Surrogate-model predictions for known or invented materials (not simulated directly)

When Ba₃Si₃Sb₃PdPt₂ [No. 12] is calculated with ML-r²SCAN, the interband contribution to ε2 at 2 eV is 13.2.